{"compound": "melt-quenched amorphous La0.64Al0.36O0.93N0.38", "method": "ML-r2SCAN+rVV10", "remark": "a learned potential made the glass", "density [g/cm³]": 5.44}